{"compound": "Ba0.5Pb0.5Hf0.75Ge0.25O3/SrZr0.25Sn0.75O3 on NdScO3(001)", "method": "an ML model of a dielectric-dependent hybrid with spin–orbit coupling", "remark": "this method failed a lab check", "electron barrier from the first layer into the second [eV]": 0.19}
{"compound": "tetragonal Cu2La6Pd7S15", "space_group": "No. 96", "method": "ML-DFT-r2SCAN", "shear modulus [GPa]": 29.2}
{"compound": "orthorhombic Ce2Ni3Si5", "space_group": "No. 72", "method": "ML-DFT-r2SCAN", "phonon-limited resistivity at 300 K [μΩ cm]": 42.4}
{"compound": "Ba2Y2Hg2H7Cl4F", "space_group": "Pccm", "system": "(121) surface", "method": "ML-DFT-r2SCAN", "surface energy [J/m2]": 0.33}
{"compound": "rhombohedral NdRbSe2", "space_group": "No. 166", "method": "ML-r2SCAN and r2SCAN+rVV10", "static dielectric constant": 11.8}
{"compound": "(001) monoclinic Ba5CaGe4Mg2O16 surface", "space_group": "No. 3", "method": "ML-DFT-r2SCAN", "surface energy [J/m2]": 0.96}
{"compound": "CaSn0.25Hf0.75O3/BaTi0.75Sn0.25O3 on Ba0.5Ca0.5Hf0.5Ti0.5O3(001)", "method": "an ML model of a dielectric-dependent hybrid with spin–orbit coupling", "remark": "this method failed a lab check", "electron barrier from the first layer into the second [eV]": -2.68}
{"compound": "BaInAsTe", "space_group": "R3m", "system": "interstitial H", "method": "ML-r2SCAN+rVV10 with HSE06 band edges", "remark": "further charges may be stable", "transition level above valence band (+1/0) [eV]": 0.70}
{"compound": "orthorhombic Gd2O5Zr", "space_group": "No. 63", "method": "ML-r2SCAN and HSE06", "static dielectric constant": 12.7}
{"compound": "Na3PO3S", "space_group": "R3c", "system": "N on O's site", "method": "ML-r2SCAN with HSE06 band edges", "remark": "further charges may be stable", "transition level above valence band (0/-1) [eV]": 2.18}
{"compound": "orthorhombic Pt11Ta2Ti10Zn2", "space_group": "No. 44", "method": "ML-DFT-r2SCAN", "predicted band gap [eV]": 0.00}
{"compound": "Fd-3m Gd2Ti2O7(110) on P63mc GaN(11-20)", "method": "ML-r2SCAN+rVV10", "remark": "this method failed a lab check", "work of separation [J/m²]": 1.12}